Surrogate-model predictions (not calculations):

ML-r2SCAN+rVV10 predicts that melt-quenched amorphous Ta96H4 (at.%, 2.188 g/cc) (remark: a learned potential made the glass) has a formation energy of 0.31 eV/atom.
ML-r2SCAN gives the (110) surface of LaCd3Ga4Ni9Pt3 in P2/m a surface energy of 1.47 J/m2.
ML-r2SCAN+rVV10 with HSE06 band edges predicts that the NbSe2/1L α-In2Se3 (octahedral In down) junction (remark: this method failed a lab check) has an electron barrier of 0.34 eV.
ML-r2SCAN predicts that the (210) surface of VMgCsO4 in Pnma (from the bulk band edges) has an ionization energy of 7.16 eV.
ML-r2SCAN+rVV10 predicts that La7SiGeBi7S22 in Pnma (at T = 300 K) has an isotopically pure lattice thermal conductivity of 0.87 W/(m K).
ML-r2SCAN+rVV10 predicts that Zn2Au4Dy3 in Amm2 (remark: without LO-TO splitting) has a top optical phonon of 178 cm-1.
ML-HSE06 + SOC predicts that a GaAs/In0.6875Ga0.3125As0.8125P0.1875 heterostructure on Ge(110) (remark: this method failed a lab check) has a hole barrier from the first layer into the second of -0.21 eV.
ML-HSE06 + SOC gives an Al0.3125Ga0.6875As0.875P0.125/AlAs heterostructure on In0.5625Al0.4375P(001) (remark: this method failed a lab check) a hole barrier from the first layer into the second of 0.39 eV.
ML-HSE06 predicts that Sc2SrSe4 in Pnma has an estimated band gap of 1.82 eV.
ML-r2SCAN+rVV10 with HSE06 band edges predicts that the SiS2(010) [Ibam]/BeTe(110) [F-43m] heterointerface has a valence offset (film less substrate) of -1.53 eV.
ML-r2SCAN predicts that S2RhIn16 in R3m has an energy of formation of -0.18 eV/atom.
ML-r2SCAN gives CrPdO3F in C2/m a mean electron mass of 1.39 m_e.
ML-r2SCAN gives the (010) surface of Ga9B4Sb6As7 in C222_1 a surface energy of 0.73 J/m2.
ML-r2SCAN gives RhGa/InAs(110) an interface energy of 0.90 J/m².
ML-r2SCAN+rVV10 with HSE06 band edges gives a PtCoO2(0001) [R-3m]/Mg2Si(111) [Fm-3m] stack (remark: this method failed a lab check) an electron barrier of 0.01 eV.
ML-r2SCAN predicts that Cu and Al on each other's sites in Al3Cu in Pbca (charge: 0) has an energy to exchange two nearby atoms of 0.66 eV.